These calculated values have been blurred a little, so none is exact.

For V_Mo in 2H-moly disulfide, approximate r2SCAN gives the E(-/2-) - E_VBM as about 0.47 eV.
Within the approximate r2SCAN approximation, the max. ETS over solute jumps for V_Rh-mediated Pt_Rh diffusion in fcc elemental rhodium takes the value about 1.56 eV.
System: LaOBr/MoSTe bilayer; functional: approximate r2SCAN+rVV10 with HSE06 band edges; conduction band discontinuity ΔEc (positive if higher in LaOBr): 0.7 eV.
If you need the segregation energy relative to bulk silicon for Tl_Ge or Tl_Si at the interface between Si and the Si0.75Ge0.25(001) substrate (incorporated dose: 1.66x10^14 at/cm2) (remark: the alloy is an ordered stand-in), approximate HSE06 gives about -0.19 eV.
With approximate r2SCAN+rVV10 with HSE06 band edges, the φBn for PtGe(011) deposited on Pb3O4(110) (remark: this method failed a lab check: a barrier's change between two metals on one substrate) is about 0.33 eV.
Evaluating the conduction band discontinuity ΔEc (positive if higher in PbF2) for a PbF2(110)/Li3NbO4(110) heterostructure with approximate r2SCAN+rVV10 with HSE06 band edges gives 0.1 eV.
For the junction between GaAs and ZnS1−xTex (x = 0.375) on GaAs(110) (remark: this method failed a lab check: barrier for electrons), the approximate HSE06 with spin–orbit coupling conduction band discontinuity ΔEc (positive if higher in ZnS0.625Te0.375) is about 0.29 eV.
Turning to a GaS(0001)/La2O2Te(101) heterostructure, the approximate r2SCAN+rVV10 with HSE06 band edges conduction band discontinuity ΔEc (positive if higher in GaS) amounts to -2.05 eV.
The approximate r2SCAN prediction for the Em (3D, upper bound) of vacancy-mediated vanadium diffusion on the titanium sublattice in C54 titanium disilicide is 4.28 eV.
Turning to interstitial O next to interstitial O in bixbyite In2O3 (Ia-3), the approximate HSE06 metastable E_CBM - E(-/2-) amounts to about 0.51 eV.
Question: For a nearest-neighbor As_Si–Mg_Si pair in quartz (silicon(IV) oxide) (P3_221) (remark: the host may rearrange around Mg_Si(0)), what is the association energy for neutral defects (positive = bound) in approximate HSE06? Answer: 4.49 eV.
